Calculated results with some random noise added

* baddeleyite-type HfO2, nearest-neighbour pair of W substituting for Hf and Sr substituting for Hf: approximate HSE06 binding energy of the complex formed via Sr_Hf(-2) + W_Hf(+2) → Sr_Hf–W_Hf(0) 1.68 eV
* monoclinic ZrO2, single N atom replacing O adjacent to one Ge atom in place of a host Zr atom: approximate HSE06 binding energy, neutral complex from neutral partners 0.91 eV